* Al₃Sc(111)/tugarinovite-type WO₂(100): ML-r2SCAN+rVV10 (remark: this method failed a lab check) Young's contact angle 72 °
* tetragonal SrCuSb₆ (P4/mmm): ML-r2SCAN meta-GGA density of states at the Fermi level with spin-orbit coupling 0.449 per eV per atom
* orthorhombic Ag₂SnSe₂S (Cmc2₁), F-for-Se substitution (F_Se), under the most favorable growth conditions for the defect: ML-r2SCAN+rVV10 with HSE06 band edges (remark: further charges may be stable) formation energy E_f of the defect with charge -1 for a Fermi level at the top of the valence band 1.65 eV
* tetragonal MnBeTe₂ (P4̄m2), Tb-for-Mn substitution (Tb_Mn), under the most favorable growth conditions for the defect: ML-r2SCAN+rVV10 with HSE06 band edges (remark: further charges may be stable) formation energy E_f of the defect with charge -1 for a Fermi level at the top of the valence band 4.59 eV
* CdCr2SO6 (R3): ML-r2SCAN meta-GGA first moment of the normalized phonon density of states 403 1/cm
* Ca3Pd4Si4 (Immm): ML-r2SCAN meta-GGA lowest bulk plasmon energy 14.3 eV
* Pbam Ca₂SnO₄(101)/Fd3̄m Ge(100) junction: ML-r2SCAN+rVV10 interfacial dipole -1.56 eV
* rhombohedral Fe₂GeAu (R3̄m): ML-r2SCAN meta-GGA Curie-Weiss temperature θ_CW 1048 K
* W(110) on ZnTiO3(0001) (ilmenite structure): ML-r2SCAN+rVV10 (remark: this method failed a lab check) Young's contact angle 127 °
* tetragonal Li₃PO₄ (P4̄2₁m), neutral O vacancy (V_O), O-rich conditions: ML-r2SCAN meta-GGA total magnetic moment change ΔM -0.01 μB
* CuHg2MnS4 (I-42m): ML-r2SCAN meta-GGA Poisson coefficient 0.391
* Li5SnP3 (C2/c): ML-r2SCAN meta-GGA hole polaron binding energy 44 meV